* MgCd on an a-HfO2 substrate: ML-r2SCAN (remark: a learned potential made the glass) unrelaxed work of separation 1.75 J/m²
* Zr2BeBN in R3m, (10-17) surface: ML-r2SCAN surface energy 2.53 J/m²
* BaGa2As2 in Pnma, #62, (011) face, from the bulk band edges: ML-r²SCAN+rVV10 ionization energy 3.14 eV
* Zr3Co2CuAl3 in P-62m, #189, (21-31) face: ML-r2SCAN adsorption energy of H by r2SCAN -1.09 eV